Estimated by a model fitted to DFT

Compound	Theory	Remark	Work of separation [J/m²]
Zn(0001) on Ti-ended CaTiO3(010) (orthorhombic perovskite structure)	ML-estimated r2SCAN+rVV10	this method failed a lab check: a work of adhesion's change between two substrates	0.7
I4/m Nb5Te4(100) on P6/mmm YB2(10-10)	ML-estimated r2SCAN+rVV10	-	1.6
TaN (10-10) [P-62m]/ZrTe (10-11) stack	ML-estimated r2SCAN+rVV10	-	4.29
Pd (001)/C49-type TiSi2 (010) interface	ML-estimated r2SCAN+rVV10	this method has passed no lab check, and failed one on pairs that react	4.52
Ag (001)/BaF2 (110) interface	ML-estimated r2SCAN+rVV10	this method failed a lab check: a work of adhesion's change between two substrates	0.37
Fd-3m HfMo2(111) on P4/mmm FePt(100)	ML-estimated r2SCAN+rVV10	-	4.88
Zr3AlN (021)/AgCd2GaS4 (100) stack	ML-estimated r2SCAN+rVV10	this method failed a lab check: work of separation	2.38
CoAl (110)/AlPO4 (10−12) interface	ML-estimated r2SCAN+rVV10	this method failed a lab check: a work of adhesion's change between two substrates	0.78
Pnnm InS(010) on I-42d AgGaTe2(110)	ML-estimated r2SCAN+rVV10	-	0.59
P63/mmc Zr(10-10) on R-3m GaGeTe(0001)	ML-estimated r2SCAN+rVV10	this method failed a lab check: work of separation	1.74
Pnma BiF3(101) on Cmm2 V2MoO8(010)	ML-estimated r2SCAN+rVV10	-	0.54
NiSb (10-10)/Pt2Ge (11-21) stack	ML-estimated r2SCAN+rVV10	-	1.8
Pt (111)/TlF (100) stack	ML-estimated r2SCAN+rVV10	this method failed a lab check: work of separation	1.04
YPt3 (110)/CuInS2 (101) stack	ML-estimated r2SCAN+rVV10	this method failed a lab check: work of separation	2.27
Nb3B4 (001)/Mg2Si (111) stack	ML-estimated r2SCAN+rVV10	this method failed a lab check: work of separation	2.37
CuTe (001)/BaI2 (001) stack	ML-estimated r2SCAN+rVV10	this method failed a lab check: work of separation	0.21
Fd-3m La2Hf2O7(110) on F-43m CdSe(110)	ML-estimated r2SCAN+rVV10	-	0.51
Pnnm Pd2B(101) on F-43m CuBr(110)	ML-estimated r2SCAN+rVV10	this method failed a lab check: work of separation	0.99
R3m NiS(10-11) on R-3m SrSn2As2(0001)	ML-estimated r2SCAN+rVV10	-	0.63
Nb3Ge (100)/Ba2ZnO3 (001) stack	ML-estimated r2SCAN+rVV10	this method failed a lab check: work of separation	1.67
Nb (110)/ZnGeAs2 (101) stack	ML-estimated r2SCAN+rVV10	this method failed a lab check: work of separation	2.64
AuSn (10-10)/Cr2AlC (10-10) stack	ML-estimated r2SCAN+rVV10	-	1.52
Ti2AlN (0001)/ScGe (010) stack	ML-estimated r2SCAN+rVV10	-	3.03
AlP (111)A/SmSI (0001) stack	ML-estimated r2SCAN+rVV10	-	0.45